Output of a DFT surrogate for materials that may not exist.

formula & space group & system & method & remark & result \\
\hline
CdTe2 & Pa-3 & Te on Cd's site, in the growth that favours it most & ML-r2SCAN+rVV10 with HSE06 band edges & further charges may be stable & midgap formation energy 0.98 eV \\
AgBiSe$_{2}$ (silver bismuth selenide) & R$\bar{3}$m & Ag$_{\mathrm{Bi}}$, optimal growth conditions for forming the defect & ML-r2SCAN with HSE06 band edges & further charges may be stable & midgap formation energy 0.24 eV \\
Cd$_{7}$ZnTe$_{8}$ & F$\bar{4}$3m & N$_{\mathrm{i}}$ & an ML model of the study of a defect (r2SCAN+rVV10, against HSE06's band edges) & further charges may be stable & formation energy of the defect with the Fermi level at mid-gap, under growth conditions that favour it 4.29 eV \\
PbBrCl (lead bromochloride) & Pnma & Li$_{\mathrm{Pb}}$ & an ML model of the study of a defect (r2SCAN+rVV10, against HSE06's band edges, with one trapped carrier's self-interaction removed) & further charges may be stable & formation energy of the defect with the Fermi level at mid-gap, under growth conditions that favour it 0.21 eV \\
KGaAs & P63/mmc & K vacancy, in the growth that favours it most & ML-r2SCAN with HSE06 band edges & further charges may be stable & midgap formation energy 0.09 eV \\
Sr$_{3}$Er$_{4}$O$_{9}$ & P4mm & Er$_{\mathrm{Sr}}$, optimal growth conditions for forming the defect & ML-r2SCAN with HSE06 band edges & further charges may be stable & midgap formation energy -0.92 eV \\
Sr$_{2}$MgAs$_{2}$ & Cmc2$_{1}$ & H$_{\mathrm{i}}$, optimal growth conditions for forming the defect & ML-r2SCAN+rVV10 with HSE06 band edges & further charges may be stable & midgap formation energy 1.31 eV \\
C$_{2}$S$_{2}$F$_{4}$ & Pbca & B$_{\mathrm{C}}$ & an ML model of the study of a defect (r2SCAN+rVV10, against HSE06's band edges, with one trapped carrier's self-interaction removed) & further charges may be stable & formation energy of the defect with the Fermi level at mid-gap, under growth conditions that favour it 1.64 eV \\
Ga$_{3}$AlSb$_{4}$ & P$\bar{4}$3m & H$_{\mathrm{i}}$ & an ML model of the study of a defect (r2SCAN+rVV10, against HSE06's band edges) & further charges may be stable & formation energy of the defect with the Fermi level at mid-gap, under growth conditions that favour it 1.93 eV \\
Li$_{3}$SbO$_{3}$ & I$\bar{4}$3m & O$_{\mathrm{i}}$, optimal growth conditions for forming the defect & ML-r2SCAN with HSE06 band edges & further charges may be stable & midgap formation energy 1.98 eV \\
Zn$_{8}$TeSe$_{7}$ & F$\bar{4}$3m & Al$_{\mathrm{Zn}}$, optimal growth conditions for forming the defect & ML-r2SCAN with HSE06 band edges & further charges may be stable & midgap formation energy -0.21 eV \\
Sr$_{6}$ZrO$_{8}$ & Fm$\bar{3}$m & Cl$_{\mathrm{O}}$, optimal growth conditions for forming the defect & ML-r2SCAN with HSE06 band edges & further charges may be stable & midgap formation energy -0.68 eV \\
Y$_{2}$O$_{2}$Te (yttrium oxytelluride) & I4/mmm & Hf$_{\mathrm{Y}}$, optimal growth conditions for forming the defect & ML-r2SCAN with HSE06 band edges & further charges may be stable & midgap formation energy -0.26 eV \\
BiTa$_{7}$O$_{19}$ & P$\bar{6}$c2 & Ti$_{\mathrm{Ta}}$, optimal growth conditions for forming the defect & ML-r2SCAN with HSE06 band edges & further charges may be stable & midgap formation energy 0.38 eV \\
Cu$_{2}$InGaS$_{4}$ & I$\bar{4}$2m & Cu$_{\mathrm{Ga}}$, optimal growth conditions for forming the defect & ML-r2SCAN+rVV10 with HSE06 band edges & further charges may be stable & midgap formation energy 0.34 eV \\
Ca$_{2}$Al$_{2}$O$_{5}$ (dicalcium aluminate) & Fmmm & La$_{\mathrm{Ca}}$, optimal growth conditions for forming the defect & ML-r2SCAN with HSE06 band edges & further charges may be stable & midgap formation energy -0.45 eV \\